Machine-learning estimates, not calculations

Nb5Se4 (100)/Cu3TaTe4 (110) was studied in ML-estimated r2SCAN+rVV10 (remark: this method failed a lab check: work of separation), where its separation work equals 0.45 J m⁻².
Within ML-estimated r2SCAN+rVV10, Pd2B (101)/YTaO4 (001) (remark: this method failed a lab check: work of separation) is found to have a separation work of 1.14 J m⁻².
Within ML-estimated r2SCAN+rVV10, CaF2 (111)/InS (010) is found to have a separation work of 0.45 J m⁻².
Within ML-estimated r2SCAN+rVV10, NbSb2 (10-1)/YOF (0001) (remark: this method failed a lab check: work of separation) is found to have a separation work of 0.25 J m⁻².
Within ML-estimated r2SCAN+rVV10, CuBS2 (101)/NdPdBi (110) is found to have a separation work of 1.3 J m⁻².
Within ML-estimated r2SCAN+rVV10, the Sn (100)/MgF2 (100) interface (remark: this method failed a lab check: a work of adhesion's change between two substrates) is found to have an ideal work of separation (W_sep) of 0.27 J m⁻².
BaMg2As2 (10-11)/Mg3Sb2 (01-11) was studied in ML-estimated r2SCAN+rVV10, where its separation work equals 0.58 J m⁻².
Within ML-estimated r2SCAN+rVV10, AgCl (100)/Bi2SiO5 (100) is found to have a separation work of 0.71 J m⁻².
Co(0001) on Sr-ended SrMoO3(001) (cubic perovskite structure) was studied in ML-estimated r2SCAN+rVV10 (remark: this method has passed no lab check, and failed one on pairs that react), where its ideal work of separation (W_sep) equals 1.45 J m⁻².
Within ML-estimated r2SCAN+rVV10, TiRu (110)/cubic HfO2 (110) (remark: this method failed a lab check: work of separation) is found to have a separation work of 2.39 J m⁻².
Pbcn Mo2C(101) on Cmcm ZrTe5(010) was studied in ML-estimated r2SCAN+rVV10, where its separation work equals 1.79 J m⁻².
Within ML-estimated r2SCAN+rVV10, TiB (101)/Cd (0001) is found to have a separation work of 2.64 J m⁻².
NiB (010)/HfMo2 (110) was studied in ML-estimated r2SCAN+rVV10, where its separation work equals 4.29 J m⁻².
Within ML-estimated r2SCAN+rVV10, Pnma ZrPtGe(101) on Pnma HfSi(110) is found to have a separation work of 3.13 J m⁻².
Na3As (10-10)/Rb2P3 (001) was studied in ML-estimated r2SCAN+rVV10, where its separation work equals 0.29 J m⁻².
I4/mcm W5Si3(101) on Pm-3m TiIr3(111) was studied in ML-estimated r2SCAN+rVV10, where its separation work equals 5.16 J m⁻².
the Ta (110)/HfGeO4 (112) interface was studied in ML-estimated r2SCAN+rVV10 (remark: this method failed a lab check: a work of adhesion's change between two substrates), where its ideal work of separation (W_sep) equals 3.09 J m⁻².
Within ML-estimated r2SCAN+rVV10, P4/mbm YB4(110) on P63mc GaN(10-10) (remark: this method failed a lab check: work of separation) is found to have a separation work of 2.51 J m⁻².
LuIr2 (111)/WSi2 (001) was studied in ML-estimated r2SCAN+rVV10, where its separation work equals 4.81 J m⁻².
P6/mmm LaGa2(0001) on P42/mnm MgH2(100) was studied in ML-estimated r2SCAN+rVV10 (remark: this method failed a lab check: work of separation), where its separation work equals 1.04 J m⁻².
NbRu (101)/hexagonal NbN (10-12) was studied in ML-estimated r2SCAN+rVV10, where its separation work equals 4.14 J m⁻².
Within ML-estimated r2SCAN+rVV10, NiAl(110) on Ta3N5(110) (pseudobrookite structure) (remark: this method failed its lab check) is found to have an ideal work of separation (W_sep) of 1.34 J m⁻².
Within ML-estimated r2SCAN+rVV10, Rh2P (100)/Sc3InN (100) is found to have a separation work of 4.2 J m⁻².
Nb5Te4 (110)/TiW (100) [bcc (100)] was studied in ML-estimated r2SCAN+rVV10, where its separation work equals 1.99 J m⁻².
Within ML-estimated r2SCAN+rVV10, YGa2 (10-11)/Ag2ZnSnS4 (001) (remark: this method failed a lab check: work of separation) is found to have a separation work of 1.19 J m⁻².
Pm-3m TmTl(110) on Fd-3m LiZn(110) was studied in ML-estimated r2SCAN+rVV10, where its separation work equals 1.72 J m⁻².
Within ML-estimated r2SCAN+rVV10, Ti2O (10-10)/La2Pd2O5 (110) (remark: this method failed a lab check: work of separation) is found to have a separation work of 5.33 J m⁻².
Within ML-estimated r2SCAN+rVV10, CoSn2 (100)/K (111) is found to have a separation work of 1.23 J m⁻².
Ga (100)/PtSi (100) was studied in ML-estimated r2SCAN+rVV10, where its separation work equals 1.99 J m⁻².
Within ML-estimated r2SCAN+rVV10, the Zn (0001)/HfSiO4 (101) interface (remark: this method failed a lab check: a work of adhesion's change between two substrates) is found to have an ideal work of separation (W_sep) of 0.88 J m⁻².
Within ML-estimated r2SCAN+rVV10, TiSi2 (010) (Fddd)/AgLaOS (001) (remark: this method failed a lab check: work of separation) is found to have a separation work of 1.75 J m⁻².
FeAl6 (001)/PdCoO2 (01-15) was studied in ML-estimated r2SCAN+rVV10, where its separation work equals 3.93 J m⁻².